Calculated results with some random noise added

Q: What does approximate r²SCAN give for Sr migration by the vacancy mechanism in HfO2 (P21/c) (monoclinic, on Hf's site, paired with a vacancy of Hf, charge -6) (remark: The guest and the vacancy have formal charges of one sign, so they may repel, and be kept together only by the definition)?
A: The ΔE_m for migration in the (1 0 0) plane is 2.84 eV.

Task: estimate the approximate HSE result for a sulfur–iron defect pair (SO–FeGa) in monoclinic Ga2O3.
Answer: (0/-) CTL above the VBM 3.5 eV

Q: What does approximate HSE give for Cd on Ga's site next to a vacancy of N in wurtzite GaN (P63mc)?
A: The binding energy (positive = bound) for neutral pair from neutral constituents is 4.11 eV.

Task: estimate the approximate HSE result for a vacancy–germanium defect pair (VSi–GeSi) in 4H-SiC (P63mc) (remark: Ge_Si–v_Si(+1) can rearrange into a lower defect; Ge_Si–v_Si(0) can rearrange into a lower defect; Ge_Si–v_Si can rearrange into a lower defect; at or just beyond a band edge in HSE06).
Answer: (+/0) CTL above the VBM 0.1 eV